Cd$_{0.86}$Hg$_{0.14}$S has an ML-estimated band gap of 2.1 electron volts at room temperature.
BiOCl$_{0.1}$I$_{0.9}$ has an ML-estimated band gap of 1.3 electron volts at room temperature.
Li3YFe3As4 has an ML-estimated band gap of 0.37 electron volts at room temperature.
Li$_{2}$Ni$_{3}$(SeO$_{3}$)$_{4}$ has an ML-estimated band gap of 3.8 electron volts at room temperature.
Hg$_{3}$Sb$_{0.1}$As$_{0.9}$Se$_{4}$Br has an ML-estimated band gap of 1.7 electron volts at room temperature.
Al3AgP2Se2 has an ML-estimated band gap of 1.5 electron volts at room temperature.
Sm$_{3}$TaO$_{7}$ has an ML-estimated band gap of 4.6 electron volts at room temperature.
GdZr$_{2}$O$_{5}$ has an ML-estimated band gap of 4.8 electron volts at room temperature.
Cs$_{3}$CrTe$_{3}$ has an ML-estimated band gap of 1.2 electron volts at room temperature.
Ag$_{3}$Cr$_{2}$P$_{3}$S$_{12}$ has an ML-estimated band gap of 0.63 electron volts at room temperature.
Mn0.99Sr0.01HO2 has an ML-estimated band gap of 1.0 electron volts at room temperature.
Cd$_{0.97}$Zn$_{0.03}$Te has an ML-estimated band gap of 1.3 electron volts at room temperature.
Ca$_{0.1}$Eu$_{0.9}$Mg$_{2}$Bi$_{2}$ has an ML-estimated band gap of 0.12 electron volts at room temperature.
Na3Sc3Te7SO23 has an ML-estimated band gap of 3.7 electron volts at room temperature.
Ca$_{2}$B$_{1.92}$N$_{0.08}$O$_{5}$ has an ML-estimated band gap of 6.1 electron volts at room temperature.